Estimates, from a fitted model

# ML-estimated bandgap [eV]; ML-estimated bulk modulus [GPa]; ML-estimated atomic volume Ω [Å³ per atom]; ML-estimated thermal conductivity [W/(m K)]; ML-estimated optical dielectric constant
BaCs3Ag9CuSe8, 1.16 32.0 26.6 0.192 6.7
Cu9 Lu13 S24, 2.32 75 20.6 2.09 6.5
Cs1 H4 K1 O5 S1, 6.30 19.8 14.24 0.69 2.26
Cl4 In1 O12 Rb1, 6.24 16.5 16.21 1.31 2.66
Ba0.99Li0.01ZrO3, 4.89 155 14.70 6.6 4.40
Cu1 Sc1 Se4 V1, 0.33 66 20.9 1.20 12.1
Ba$_{1.5876}$Ca$_{0.1764}$H$_{2.529}$I, 3.09 26.1 23.8 1.42 4.33
Be2 Ge1 P4 Si1, 1.85 98 16.95 35.2 8.9